LuSbO4 [P2_1/c], Si incorporated on the Sb sublattice (Si_Sb), defect formation energy minimized over growth conditions by ML-r²SCAN with HSE06 band edges (remark: further charges may be stable) -> formation energy with the Fermi level at midgap 2.4 eV
film of orthorhombic PtSi(100) on trigonal Ge2Sb2Te5(0001) by ML-r²SCAN+rVV10 with HSE06 band edges (remark: this method failed a lab check) -> n-type SBH 0.1 eV
amorphous W64Ta30Sr6 by ML-r²SCAN (remark: a learned potential made the glass) -> formation energy per atom 0.4 eV atom⁻¹
PtGa2Se5 [P-3m1] by ML-r²SCAN+rVV10 -> estimated electronic band gap 0.2 eV
Sr2Ca2MgScGe4 [Pbam] by ML-r²SCAN -> enthalpy of formation -0.7 eV atom⁻¹
La2Ir4Ga3Ge [P-4m2] by ML-r²SCAN -> shear modulus 40 GPa
Ho3S4 [Cmmm] by ML-r²SCAN (remark: 4f levels left out) -> estimated electronic band gap 0.0 eV
Al13TiO7N9(110) slab [Pm], from the bulk band edges by ML-r²SCAN -> ionization potential (IP) 3.5 eV
AgCuSe4(001) slab [P2/c] by ML-r²SCAN -> E_surf 0.3 J/m^2
amorphous tin-germanium-sulfur (3 at.% Sn, 32 at.% Ge and 65 at.% S) by ML-r²SCAN (remark: a learned potential made the glass) -> static dielectric constant 7.3
Ti4Si6SeS [Amm2] by ML-GGA-PBEsol -> shear modulus 97 GPa
amorphous Al26.7Ca8.1Si5.7O59.5 by ML-r²SCAN (remark: a learned potential made the glass) -> static dielectric constant 8
Sc2AgSi3 [Fmmm] by ML-r²SCAN -> shear modulus 58 GPa
LuIn3S6 [P2_1/m] by ML-r²SCAN+rVV10, quasi-harmonic to first order -> r²SCAN orientation-averaged coefficient of linear thermal expansion at 300 K 11 10⁻⁶/K
CdFe2S4 [I-4], temp. 300 K by ML-r²SCAN -> monoisotopic lattice thermal conductivity 6 W/m·K
two-layer CrP2Se7 by ML-r²SCAN+rVV10 (remark: this method failed a lab check) -> interfacial work of separation 0.26 J/m^2